Values estimated by a neural network for known or invented materials.

We ran ML-r²SCAN on the Ta₃Ru/a-ZrO₂ interface (remark: a learned potential made the glass) and found that its W_sep (unrelaxed) is 3.6 J m⁻².
We ran ML-r²SCAN on a (10-11)-oriented surface of hexagonal YSbO₄ [P6₃] and found that its VBM depth below vacuum is 6.5 eV.
When the AlAsP (18.75% P)–In₀.₂₅Al₀.₇₅As₀.₈₁₂₅P₀.₁₈₇₅ heterointerface on AlP₀.₉₃₇₅Sb₀.₀₆₂₅(001) is calculated with ML-HSE06 with spin–orbit coupling (remark: this method failed a lab check), the conduction band step from AlAs₀.₈₁₂₅P₀.₁₈₇₅ to In₀.₂₅Al₀.₇₅As₀.₈₁₂₅P₀.₁₈₇₅ is 0.0 eV.
We ran ML-HSE on NiZrSnS3 [Cmcm] and found that its predicted bandgap is 0.4 eV.